Estimates, from a fitted model

Columns: ML-estimated band gap [electron volts]; ML-estimated static dielectric constant; ML-estimated thermal conductivity κ [W/(m K)]
Sm0.02Y1.98CoSe4: 1.09 16.0 1.4
Ba3.85Sr0.15As2.6: 0.98 23.3 0.72
K2Sr2PdCl8: 2.29 5.8 0.9
YbTlSiS4: 2.17 14.9 1.1
SiHgTl2S4: 2.24 27.0 0.41
Cu3PS1.24Se2.76: 1.60 11.9 1.5
ZnW0.77Mo0.23O4 [P2/c]: 3.37 17.8 2.8
ZrMoO4: 1.34 25.8 5.2